A fitted model's guesses for materials that may not exist.

* Pd₂ZrHf (010) [Pmc2₁, #26]: ML-RPBE energy of oxygen adsorption with the revised Perdew–Burke–Ernzerhof (RPBE) functional -2.55 eV